# Surrogate-model predictions

formula & theory & remark & density ρ [g/cm³] \\
\hline
amorphous Ge39S43Te18 & ML-r2SCAN+rVV10 & a learned potential made the glass & 3.85 \\
amorphous W–Co–Ti–B (58 at.% W, 7 at.% Co, 5 at.% Ti and 30 at.% B) & ML-DFT (r2SCAN) & a learned potential made the glass & 15.32 \\
amorphous magnesium silicon lanthanum oxide (Si/(Mg+Si+La) = 0.17, La/(Mg+Si+La) = 0.16) & ML-r2SCAN+rVV10 & a learned potential made the glass & 3.75 \\
amorphous aluminum titanium niobium oxide (Ti/(Al+Ti+Nb) = 0.41, Nb/(Al+Ti+Nb) = 0.07) & ML-r2SCAN+rVV10 & a learned potential made the glass & 3.67 \\
amorphous As26Sn30Se44 & ML-r2SCAN+rVV10 & a learned potential made the glass & 5.23 \\
amorphous K–Ge–Te (6 at.% K, 50 at.% Ge and 44 at.% Te) & ML-r2SCAN+rVV10 & a learned potential made the glass & 5.37 \\
amorphous niobium bismuth oxide (Bi/(Nb+Bi) = 0.36) & ML-r2SCAN+rVV10 & a learned potential made the glass & 5.92 \\
amorphous Zn52Al25Ga23 oxide & ML-r2SCAN+rVV10 & a learned potential made the glass & 4.73 \\
amorphous W–Ag–Te–Se (10 at.% W, 2 at.% Ag, 24 at.% Te and 64 at.% Se) & ML-r2SCAN+rVV10 & a learned potential made the glass & 5.16 \\
amorphous In–W–Se (20 at.% In, 11 at.% W and 69 at.% Se) & ML-r2SCAN+rVV10 & a learned potential made the glass & 5.56 \\
amorphous Ca63Ti37 oxide & ML-r2SCAN+rVV10 & a learned potential made the glass & 3.29 \\
amorphous Fe–Cr–Zr (68 at.% Fe, 17 at.% Cr and 15 at.% Zr) & ML-DFT (r2SCAN) & a learned potential made the glass & 7.28 \\
amorphous Co–Al–Ta–Cr (45 at.% Co, 33 at.% Al, 14 at.% Ta and 8 at.% Cr) & ML-DFT (r2SCAN) & a learned potential made the glass & 8.22 \\
amorphous tantalum hafnium oxide (Hf/(Ta+Hf) = 0.27) & ML-r2SCAN+rVV10 & a learned potential made the glass & 8.01 \\
amorphous Ta54Zr25Mo13P8 oxide & ML-r2SCAN+rVV10 & a learned potential made the glass & 6.26 \\
amorphous Sc35Al35Si30 oxide & ML-r2SCAN+rVV10 & a learned potential made the glass & 3.08 \\
amorphous Co–Nb–Ga (80 at.% Co, 18 at.% Nb and 2 at.% Ga) & ML-DFT (r2SCAN) & a learned potential made the glass & 8.92 \\
amorphous As–Sb–Se (36 at.% As, 18 at.% Sb and 46 at.% Se) & ML-r2SCAN+rVV10 & a learned potential made the glass & 4.85 \\
amorphous Fe–B–C (60 at.% Fe, 32 at.% B and 8 at.% C) & ML-DFT (r2SCAN) & a learned potential made the glass & 6.92 \\
amorphous aluminum gallium silicon oxide (Ga/(Al+Ga+Si) = 0.3, Si/(Al+Ga+Si) = 0.28) & ML-r2SCAN+rVV10 & a learned potential made the glass & 3.42 \\
amorphous Co–B–P (68 at.% Co, 21 at.% B and 11 at.% P) & ML-DFT (r2SCAN) & a learned potential made the glass & 7.85 \\
amorphous Al42La58 & ML-DFT (r2SCAN) & a learned potential made the glass & 5.22 \\
amorphous zirconium aluminum magnesium indium oxide (Al/(Zr+Al+Mg+In) = 0.37, Mg/(Zr+Al+Mg+In) = 0.17, In/(Zr+Al+Mg+In) = 0.07) & ML-r2SCAN+rVV10 & a learned potential made the glass & 4.46 \\
amorphous SiAlON (35.7 at.% Si, 1.9 at.% Al, 38.7 at.% O and 23.7 at.% N) & ML-r2SCAN+rVV10 & a learned potential made the glass & 2.63 \\